formula & theory & remark & conduction-band edge of the second layer above that of the first layer [eV] \\
\hline
GaAs0.5Sb0.5/In0.6875Al0.3125As0.125P0.875 on InP(001) & ML-HSE06+SOC & this method failed a lab check & 0.18 \\
Al0.875Ga0.125P0.75Sb0.25/GaAs0.625Sb0.375, strained to GaAs (110) & ML-HSE06+SOC & this method failed a lab check & 0.19 \\
In0.1875Al0.75Ga0.0625As0.9375P0.0625/In0.5Al0.5As, strained to GaAs0.5P0.5 (001) & ML-HSE06+SOC & this method failed a lab check & -0.03 \\
GaSb/In0.375Al0.625As0.9375Sb0.0625, strained to Zn0.25Cd0.75Se (001) & ML-HSE06+SOC & this method failed a lab check & -0.27 \\
Si0.625Ge0.3125Sn0.0625/Si0.03125Ge0.96875, strained to GaAs (110) & ML-HSE06+SOC & this method failed a lab check & 0.18 \\
In0.5Ga0.5As0.1875P0.8125/Al0.625Ga0.375As, strained to InP (001) & ML-HSE06+SOC & this method failed a lab check & 0.33 \\
Al0.8125Ga0.1875Sb/Al0.5Ga0.5Sb, strained to GaSb (001) & ML-HSE06+SOC & this method failed a lab check & -0.05 \\
Al0.0625Ga0.9375N/In0.25Ga0.75N, strained to GaN (0001) & ML-HSE06+SOC & this method failed a lab check & -0.74 \\
In0.25Ga0.75Sb/Cd0.8125Mg0.1875Se, strained to In0.75Al0.25As (001) & ML-HSE06+SOC & this method failed a lab check & -0.51 \\
Hg0.6875Mg0.3125Se/InAs, strained to InAs0.9375Sb0.0625 (001) & ML-HSE06+SOC & this method failed a lab check & 0.07 \\
In0.6875Al0.3125P/Al0.4375Ga0.5625As on InP(001) & ML-HSE06+SOC & this method failed a lab check & -0.07 \\
In0.1875Ga0.8125As0.5625P0.4375/In0.0625Ga0.9375As0.625Sb0.375, strained to GaP0.8125Sb0.1875 (001) & ML-HSE06+SOC & this method failed a lab check & -0.05 \\
In0.1875Ga0.8125As/Al0.6875Ga0.3125As on GaAs(110) & ML-HSE06+SOC & this method failed a lab check & 0.41 \\
GaAs/Al0.5625Ga0.4375As, strained to In0.75Al0.25As (001) & ML-HSE06+SOC & this method failed a lab check & 0.52 \\
In0.75Al0.25As/InAs0.125P0.5625Sb0.3125, strained to GaSb (001) & ML-HSE06+SOC & this method failed a lab check & 0.04 \\
GaSb/In0.5Al0.5As0.0625P0.9375, strained to AlSb (001) & ML-HSE06+SOC & this method failed a lab check & -0.16 \\